* cubic double perovskite Sr2ZnMoO6: ML-r2SCAN meta-GGA integrated molar absorption coefficient of the strongest IR band 4574 km/mol
* Ca2TaMoO6 in C2/m: ML-r2SCAN+U and HSE06 integrated molar absorption coefficient of the strongest IR band 1998 km/mol
* Ba9Sr3Se4S8 in Pm: ML-r2SCAN+rVV10 and r2SCAN integrated molar absorption coefficient of the strongest IR band 944 km/mol
* Rb2Na3Ti5S5F5 in Cm: ML-r2SCAN and HSE06 integrated molar absorption coefficient of the strongest IR band 865 km/mol
* KNaSiO3 in Pna2_1: ML-r2SCAN meta-GGA integrated molar absorption coefficient of the strongest IR band 537 km/mol
* BaSrGa4O8 in Imm2: ML-r2SCAN meta-GGA integrated molar absorption coefficient of the strongest IR band 918 km/mol
* BaLuZrCoHO5 in P-1: ML-r2SCAN and HSE06 integrated molar absorption coefficient of the strongest IR band 1626 km/mol
* CaCuF5 in C2/c: ML-r2SCAN and HSE06 integrated molar absorption coefficient of the strongest IR band 536 km/mol